{"formula": "Cu (110)/1L-phosphorene junction", "xc": "ML-r2SCAN+rVV10 with HSE06 band edges", "remark": "this method failed a lab check", "electron barrier [eV]": 0.44}
{"formula": "NbC (100)/1L-PtS₂ junction", "xc": "ML-r2SCAN+rVV10 with HSE06 band edges", "remark": "this method failed a lab check", "electron barrier [eV]": 0.70}
{"formula": "NiSi₂ (111)/1L-WSSe (S side down) junction", "xc": "ML-r2SCAN+rVV10 with HSE06 band edges", "remark": "this method failed a lab check", "electron barrier [eV]": 0.54}
{"formula": "TiS₂/1L-SnS junction", "xc": "ML-r2SCAN+rVV10 with HSE06 band edges", "remark": "this method failed a lab check", "electron barrier [eV]": 1.89}
{"formula": "monolayer InSe on W(110)", "xc": "ML-r2SCAN+rVV10 with HSE06 band edges", "remark": "this method failed a lab check", "electron barrier [eV]": 1.05}
{"formula": "HfTe₂/1L-HfSe₂ junction", "xc": "ML-r2SCAN+rVV10 with HSE06 band edges", "remark": "this method failed a lab check", "electron barrier [eV]": 0.26}
{"formula": "NbSe₂/1L-BiOI junction", "xc": "ML-r2SCAN+rVV10 with HSE06 band edges", "remark": "this method failed a lab check", "electron barrier [eV]": 0.89}
{"formula": "Pd (100)/1L-Bi₂Se₃ junction", "xc": "ML-r2SCAN+rVV10 with HSE06 band edges", "remark": "this method failed a lab check", "electron barrier [eV]": -0.47}
{"formula": "IrTe₂/1L-InSe junction", "xc": "ML-r2SCAN+rVV10 with HSE06 band edges", "remark": "this method failed a lab check", "electron barrier [eV]": 0.84}
{"formula": "TiS₂/1L-MoTe₂ junction", "xc": "ML-r2SCAN+rVV10 with HSE06 band edges", "remark": "this method failed a lab check", "electron barrier [eV]": 1.42}
{"formula": "Cr (110)/1L-PdS₂ junction", "xc": "ML-r2SCAN+rVV10 with HSE06 band edges", "remark": "this method failed a lab check", "electron barrier [eV]": 1.13}
{"formula": "monolayer MoSe2 on Pd(100)", "xc": "ML-r2SCAN+rVV10 with HSE06 band edges", "remark": "this method failed a lab check", "electron barrier [eV]": 0.99}
{"formula": "Sb (0001)/1L-MoSi₂N₄ junction", "xc": "ML-r2SCAN+rVV10 with HSE06 band edges", "remark": "this method failed a lab check", "electron barrier [eV]": 0.59}
{"formula": "monolayer PdS2 on Zn(0001)", "xc": "ML-r2SCAN+rVV10 with HSE06 band edges", "remark": "this method failed a lab check", "electron barrier [eV]": 0.49}
{"formula": "monolayer BiOI on VTe2", "xc": "ML-r2SCAN+rVV10 with HSE06 band edges", "remark": "this method failed a lab check", "electron barrier [eV]": 0.05}
{"formula": "monolayer WS2 on IrTe2", "xc": "ML-r2SCAN+rVV10 with HSE06 band edges", "remark": "this method failed a lab check", "electron barrier [eV]": 1.10}